Machine-learning estimates, not calculations

A vanadium interstitial defect paired with a cobalt interstitial defect in Si (silicon) was studied in ML-HSE06, where its binding energy (positive if they attract) (between neutral defects) equals 0.93 eV.
A complex of Sr replacing a Zr atom and a missing Hf atom in HfZrO4 [Pc] (an ordered alloy) was studied in ML-HSE06, where its Fermi-level-dependent binding energy at the host's own trapped hole's level equals 1.3 eV.
Within estimated r2SCAN, Mn migration by the interstitial mechanism in InGaZnO4 [P2/m] (ordered crystalline, charge +1) is found to have an energy barrier for diffusion (excluding formation) of 0.51 eV.
Within ML-predicted HSE06, an antimony atom occupying a tin site beside phosphorus substituting for tin in rutile SnO2 is found to have an energy lowering upon pairing, P_Sn(+1) + Sb_Sn(+1) → P_Sn–Sb_Sn(+2) of -0.23 eV.